These calculated values have been blurred a little, so none is exact

hexagonal La2O3 (P-3m1), N on O's site next to Si on La's site by approximate HSE06 (remark: N_O–Si_La(+6) may not be converged; the host may rearrange around N_O(+5); N_O(+5) may not be converged) -> E_bind for N_O^{•••••} + Si_La^{•} -> (N_O–Si_La)^{••••••} (energy released on pairing) 0.85 eV